Machine-learning estimates, not calculations

Formula & Method & Remark & Result \\
\hline
film of cubic PbSe(100) on hexagonal BaAl2O4(0001) & ML-predicted r2SCAN+rVV10 & - & work of separation per unit area 1.03 J/m^2 \\
Si2N2O(010)/W(110) interface & ML-predicted r2SCAN+rVV10 & this method failed its lab check & interface separation energy 2.66 J/m^2 \\
film of cubic Pt(110) on cubic ZrN(100) & ML-predicted r2SCAN+rVV10 & - & work of separation per unit area 3.72 J/m^2 \\
film of TiSi2(010) (Cmcm) on orthorhombic CaPtO3(110) & ML-predicted r2SCAN+rVV10 & this method failed a lab check: work of separation & work of separation per unit area 4.07 J/m^2 \\
P6/mmm YGa2(11-20) on Cmce P(010) & ML-predicted r2SCAN+rVV10 & this method failed a lab check: work of separation & work of separation per unit area 0.8 J/m^2 \\
film of cubic Ir(111) on cubic VFeSb(110) & ML-predicted r2SCAN+rVV10 & this method failed a lab check: work of separation & work of separation per unit area 4.52 J/m^2 \\
R3m MoS2(0001) on Fd-3m Ge(110) & ML-predicted r2SCAN+rVV10 & - & work of separation per unit area 0.29 J/m^2 \\
P63/mmc Mo2GaC(0001) on Im-3m Ta(110) & ML-predicted r2SCAN+rVV10 & - & work of separation per unit area 5.95 J/m^2 \\
film of cubic NbC(100) on tetragonal Ta3B2(110) & ML-predicted r2SCAN+rVV10 & - & work of separation per unit area 4.12 J/m^2 \\
Pbcn W2C(111) on P6/mmm TaB2(10-12) & ML-predicted r2SCAN+rVV10 & - & work of separation per unit area 4.65 J/m^2 \\
Fm-3m HoTe(100) on Fm-3m TaC(100) & ML-predicted r2SCAN+rVV10 & - & work of separation per unit area 1.31 J/m^2 \\
film of tetragonal MnPd(001) on cubic TbMg(100) & ML-predicted r2SCAN+rVV10 & - & work of separation per unit area 2.94 J/m^2 \\